# Neural-network predictions for materials that may not exist

With ML-r2SCAN+rVV10, we obtain for the Pt(110)–PdS2 monolayer interface a unrelaxed work of separation of 1.81 J/m². With ML-r2SCAN+rVV10, we obtain for the MoSi2(110)–GeS monolayer interface a unrelaxed work of separation of 1.44 J/m². Calculations on the Bi(01-12)–HfSe2 monolayer interface with ML-r2SCAN+rVV10 yield a unrelaxed work of separation of 0.34 J/m². With ML-r2SCAN+rVV10, we obtain for the Fe(110)–Bi2Se3 monolayer interface a unrelaxed work of separation of 3.61 J/m². With ML-r2SCAN+rVV10, we obtain for the VN(100)–ZrS3 monolayer interface a unrelaxed work of separation of 0.71 J/m². Calculations on the Ni(111)–HfSe2 monolayer interface with ML-r2SCAN+rVV10 yield a unrelaxed work of separation of 1.13 J/m². Calculations on the Au(100)–PbI2 monolayer interface with ML-r2SCAN+rVV10 yield a unrelaxed work of separation of 0.44 J/m². With ML-r2SCAN+rVV10, we obtain for monolayer WSi2N4 on Cu(100) a unrelaxed work of separation of 0.48 J/m². With ML-r2SCAN+rVV10, we obtain for the Ag(111)–Sb2Te3 monolayer interface a unrelaxed work of separation of 0.83 J/m². Calculations on monolayer GaSe on Nb(110) with ML-r2SCAN+rVV10 yield a unrelaxed work of separation of 3.68 J/m². With ML-r2SCAN+rVV10, we obtain for monolayer SnS2 on Pd(100) a unrelaxed work of separation of 2.22 J/m². Calculations on the Ca2N–MoSSe monolayer (Se side down) interface with ML-r2SCAN+rVV10 yield a unrelaxed work of separation of 1.24 J/m².